Machine-learning estimates, not calculations

* zinc-blende SiGe (space group F-43m), B on Si's site next to interstitial C, an ordered alloy: estimated HSE06 (remark: shallow levels aren't counted) transition level for 0/-1 relative to the VBM 0.67 eV
* baddeleyite-type HfO2, 1NN complex of the Li_Hf substitutional defect with substitutional As on the O site: ML-HSE06 (remark: shallow levels aren't counted) transition level for +4/+2 relative to the VBM 1.89 eV
* monoclinic ZrO2, C_O substitution paired with substitutional K on the Zr sublattice: ML-estimated HSE06 (remark: shallow levels aren't counted) energy of the -2/-3 transition above the valence band top 3.83 eV
* 3C-SiC, Sc_C substitution paired with interstitial Cu: ML-estimated HSE06 (remark: shallow levels aren't counted) +1/0 thermodynamic level (from VBM) 1.2 eV
* HfSiO4 (space group I41/amd), Cu interstitial paired with Ti substituting for Si at nearest-neighbour distance: estimated HSE06 (remark: shallow levels aren't counted) (-1/-2) level measured from the valence band maximum 6.18 eV
* c-In2O3, vacant oxygen site beside selenium replacing an oxygen atom: estimated HSE06 (remark: shallow levels aren't counted) +6/+4 ionization level above the VBM 0.12 eV
* θ-Al2O3 (space group C2/m), Ge on Al's site next to Nb on Al's site: surrogate HSE06 (remark: shallow levels aren't counted) ε(-1/-2) − E_V 6.54 eV
* wurtzite GaN, complex of the Co_i defect and the Ga monovacancy at nearest-neighbour separation: surrogate HSE06 (remark: shallow levels aren't counted) -1/-2 ionization level above the VBM 2.7 eV